# Estimates from a network trained on simulations for possibly hypothetical materials

Within ML-r2SCAN+rVV10, zirconium triselenide (001) deposited on zirconium silicate (110) (remark: this method failed a lab check) is found to have a work of separation W_sep of 0.27 J/m^2.
magnesium(0001) deposited on copper zinc germanium sulfide (103), coincidence cell 3 was studied in ML-r2SCAN+rVV10 (remark: this method failed a lab check), where its work of separation W_sep equals 1.34 J/m^2.
Within ML-r2SCAN+rVV10, R32 Ni3S2(10-11) on Fd-3m Lu2Sn2O7(110) (remark: this method failed a lab check) is found to have a work of separation W_sep of 0.79 J/m^2.
Pnnm RuSb2(101) on F-43m BP(111)B was studied in ML-r2SCAN+rVV10 (remark: this method failed a lab check), where its work of separation W_sep equals 2.14 J/m^2.
Within ML-r2SCAN+rVV10, silica(101) [P4_12_12] deposited on Zr2Ni(211), coincidence cell 3 (remark: this method failed a lab check) is found to have a work of separation W_sep of 3.26 J/m^2.
P-3m1 ZrTe2(0001) on Fd-3m Si(111) was studied in ML-r2SCAN+rVV10 (remark: this method failed a lab check), where its work of separation W_sep equals 0.94 J/m^2.
Within ML-r2SCAN+rVV10, MnIr(101) deposited on LaPb3(111) (remark: this method failed a lab check) is found to have a work of separation W_sep of 2.54 J/m^2.
gadolinium antimonide (100) deposited on CsS(101), coincidence cell 2 was studied in ML-r2SCAN+rVV10 (remark: this method failed a lab check), where its work of separation W_sep equals 0.39 J/m^2.